Learned estimates of DFT results for materials that may not exist:

At the ML-r2SCAN meta-GGA level, Ni2Ga4ZrNd2 (Cmmm) shows an intensity reflection coefficient at 450 nm of 45.3 %.
At the ML-r2SCAN meta-GGA level, ZnSb3P3Pt2 (Cmmm) shows an intensity reflection coefficient at 450 nm of 50.9 %.
At the ML-r2SCAN meta-GGA level, Ni8Al (I4/mmm) shows an intensity reflection coefficient at 450 nm of 62.1 %.
At the ML-r2SCAN meta-GGA level, Ni8SbMo2P (Immm) shows an intensity reflection coefficient at 450 nm of 58.2 %.
According to ML-r2SCAN meta-GGA, lanthanum platinum bismuthide (LaPtBi) (P-6m2) has an intensity reflection coefficient at 450 nm of 44.4 %.
According to ML-r2SCAN meta-GGA, Hf10In3Ga2Au10 (P63/m) has an intensity reflection coefficient at 450 nm of 50.7 %.
According to ML-r2SCAN meta-GGA, AlZn3Hf2 (Pmm2) has an intensity reflection coefficient at 450 nm of 42.6 %.
At the ML-r2SCAN meta-GGA level, Fe3TaScHf3Si10 (R3m) shows an intensity reflection coefficient at 450 nm of 48.7 %.